Rough figures, taken from calculations and perturbed at random

Crystal  Symmetry  Case  Theory  Remark  Result
cubic zinc selenide  -  Zn vacancy defect neighboring Cl replacing Se  approximate HSE06 hybrid DFT  -  pair binding energy for neutral defects (energy released on pairing) 3.01 eV
beta-Si3N4  P63/m  C on N's site next to a vacancy of N  approximate HSE06 hybrid DFT  -  pair binding energy for C_N^{+1} + v_N^{+1} -> (C_N-v_N)^{+2} (energy released on pairing) -0.11 eV
zinc-blende boron nitride  -  N vacancy defect  approximate HSE06 hybrid DFT  v_N can rearrange into a lower defect  charge-state transition level (+1/+2) referenced to the VBM 0.35 eV
HfSiO4  I41/amd  La on Hf's site next to interstitial H  approximate HSE06 hybrid DFT  -  pair binding energy for La_Hf^{-1} + H_i^{+1} -> (La_Hf-H_i)^{0} (energy released on pairing) 0.77 eV
baddeleyite (zirconia)  -  F interstitial neighboring F replacing O  approximate HSE06 hybrid DFT  F_O–F_i can rearrange into a lower defect; the host may rearrange around F_i(0); F_i can rearrange into a lower defect  pair binding energy for neutral defects (energy released on pairing) 4.26 eV
α-alumina  R-3c  Ca replacing Al neighboring C replacing Al  approximate HSE06 hybrid DFT  C_Al–Ca_Al(-4) has rearranged away from the named sites; the host may rearrange around C_Al–Ca_Al(-4); C_Al–Ca_Al(-4) may not be converged; C_Al–Ca_Al(-6) can rearrange into a lower defect; C_Al–Ca_Al(-6) has rearranged away from the named sites; the host may rearrange around C_Al–Ca_Al(-6); C_Al–Ca_Al(-6) may not be converged  charge-state transition level (-6/-4) referenced to the VBM 7.4 eV
zinc-blende indium phosphide  -  vacancy-assisted diffusion of substitutional Al on In sites, q=-3  approximate r2SCAN meta-GGA  -  E_mig for 3D diffusion 1.86 eV
zinc-blende cadmium telluride  F-43m  tellurium divacancy  approximate HSE06 hybrid DFT  -  charge-state transition level (+2/+4) referenced to the VBM 0.63 eV
A-lanthanum oxide  -  O vacancy defect neighboring F replacing O  approximate HSE06 hybrid DFT  -  pair binding energy for F_O^{-1} + v_O^{-2} -> (F_O-v_O)^{-3} (energy released on pairing) 0.51 eV
HfZrO4  Pc  Ti on Hf's site next to Y on Zr's site, an ordered alloy  approximate HSE06 hybrid DFT  -  pair binding energy for Ti_Hf^{0} + Y_Zr^{-1} -> (Ti_Hf-Y_Zr)^{-1} (energy released on pairing) 0.49 eV
bixbyite In2O3  Ia-3  F on O's site next to N on O's site  approximate HSE06 hybrid DFT  F_O–N_O(+5) may not be converged  pair binding energy for F_O^{+1} + N_O^{+4} -> (F_O-N_O)^{+5} (energy released on pairing) -1.3 eV
diamond (carbon)  -  substitutional Be neighboring substitutional As  approximate HSE06 hybrid DFT  -  charge-state transition level (-1/0) referenced to the VBM 1.72 eV
diamond cubic silicon  Fd-3m  O interstitial neighboring substitutional S  approximate HSE06 hybrid DFT  -  charge-state transition level (0/+1) referenced to the VBM 0.8 eV
4H-silicon carbide  -  O interstitial neighboring Ga replacing Si  approximate HSE06 hybrid DFT  -  pair binding energy for n-type limit, E_F = E_c (energy released on pairing) -0.8 eV
monoclinic HfO2  P21/c  Lu on Hf's site next to interstitial Li  approximate HSE06 hybrid DFT  some electrons of Lu_Hf–Li_i(-1) may be the host's own  pair binding energy for Lu_Hf^{-1} + Li_i^{0} -> (Lu_Hf-Li_i)^{-1} (energy released on pairing) 0.13 eV
rhombohedral LaAlO3  R-3c  F on O's site next to N on O's site  approximate HSE06 hybrid DFT  the host may rearrange around F_O–N_O(+2)  pair binding energy for F_O^{+1} + N_O^{+1} -> (F_O-N_O)^{+2} (energy released on pairing) -0.07 eV
IGZO  P2/m  In vacancy defect neighboring Sn replacing In, an ordered alloy  approximate HSE06 hybrid DFT  -  charge-state transition level (-2/-1) referenced to the VBM 1.2 eV
periclase (magnesium oxide)  -  O vacancy defect neighboring N replacing O  approximate HSE06 hybrid DFT  -  pair binding energy for N_O^{-1} + v_O^{0} -> (N_O-v_O)^{-1} (energy released on pairing) -0.08 eV
C-type yttrium oxide  -  O vacancy defect neighboring N replacing O  approximate HSE06 hybrid DFT  -  pair binding energy for N_O^{0} + v_O^{+2} -> (N_O-v_O)^{+2} (energy released on pairing) 0.06 eV
wurtzite AlN  P63mc  Ge on Al's site next to interstitial H  approximate HSE06 hybrid DFT  -  pair binding energy for n-type limit, E_F = E_c (energy released on pairing) 0.16 eV
zircon-type ZrSiO4  -  diffusion of interstitial Br, q=+1  approximate HSE06 hybrid DFT  -  [0 0 1] migration barrier 0.22 eV
2H-tungsten diselenide  -  Ta replacing W neighboring O replacing Se  approximate HSE06 hybrid DFT  -  pair binding energy for neutral defects (energy released on pairing) 0.33 eV
rutile tin dioxide  -  diffusion of interstitial Co, q=+3  approximate HSE06 hybrid DFT  At the highest saddle the closed shell isn't the lowest electronic state; If the spin changes on the way, to 2 unpaired electrons, the barrier in r2SCAN could be as low as 1.11 eV; If the spin changes on the way, to 2 unpaired electrons, the barrier in HSE06 could be as low as 0.92 eV; If the spin changes on the way, to 4 unpaired electrons, the barrier in r2SCAN in the smaller cell could be as low as 1.18 eV  [0 0 1] migration barrier 2.03 eV
Si2N2O  Cmc21  P migration by the interstitial mechanism, orthorhombic, charge -1  approximate r2SCAN meta-GGA  -  [0 0 1] migration barrier 1.6 eV
wurtzite zinc oxide  -  Na replacing Zn neighboring Na replacing Zn  approximate HSE06 hybrid DFT  a level of Na_Zn may be missing  pair binding energy for E_F = E_v + E_g/2 (energy released on pairing) -0.5 eV
ordered zinc-blende Si0.5Ge0.5  -  diffusion of interstitial W, q=0  approximate HSE06 hybrid DFT  At the highest saddle the closed shell isn't the lowest electronic state; If the spin changes on the way, to 2 unpaired electrons, the barrier in r2SCAN could be as low as 2.16 eV; If the spin changes on the way, to 2 unpaired electrons, the barrier in HSE06 could be as low as 2.18 eV; If the spin changes on the way, to 4 unpaired electrons, the barrier in r2SCAN in the smaller cell could be as low as 2.20 eV  E_mig for 3D diffusion 2.59 eV
α-quartz SiO2  P3221  F on O's site next to Hf on Si's site  approximate HSE06 hybrid DFT  -  pair binding energy for F_O^{+1} + Hf_Si^{0} -> (F_O-Hf_Si)^{+1} (energy released on pairing) 0.98 eV
GaP  F-43m  Be migration by the interstitial mechanism, zinc-blende, charge +2  approximate HSE06 hybrid DFT  -  E_mig for 3D diffusion 0.98 eV
2H-molybdenum disulfide  P63/mmc  Ta replacing Mo neighboring N replacing S  approximate HSE06 hybrid DFT  -  pair binding energy for N_S^{0} + Ta_Mo^{-1} + h⁺ -> (N_S-Ta_Mo)^{0} (energy released on pairing) 0.15 eV
monoclinic gallium oxide  -  Sn replacing Ga neighboring Sn replacing Ga  approximate HSE06 hybrid DFT  -  pair binding energy for Fermi level at the host's own trapped hole's level (energy released on pairing) -0.28 eV